These calculated values have been blurred a little, so none is exact

Crystal  Symmetry  Case  Theory  E_m (3D) [eV]
B1 N1  F-43m, no. 216  O(i) migration, zinc-blende, q=0  approximate DFT-r2SCAN  2.43